Estimated by a model fitted to DFT

{"formula": "CaZn2As2 (0001) (P-3m1) with an YB4 (100) (P4/mbm) overlayer", "xc": "estimated r²SCAN+rVV10", "remark": "this method failed a lab check: work of separation", "work of separation W_sep [J/m^2]": 1.77}
{"formula": "Sr (111) bonded to CaWO4 (001)", "xc": "estimated r²SCAN+rVV10", "remark": "this method failed a lab check: a work of adhesion's change between two substrates", "work of separation W_sep [J/m^2]": 1.09}
{"formula": "NdAlO3 (01-12) (R-3c) with a MoS2 (0001) (P63/mmc) overlayer", "xc": "estimated r²SCAN+rVV10", "work of separation W_sep [J/m^2]": 0.59}
{"formula": "P4/mmm MnGa(001) on Pbcn W2C(010)", "xc": "estimated r²SCAN+rVV10", "work of separation W_sep [J/m^2]": 4.61}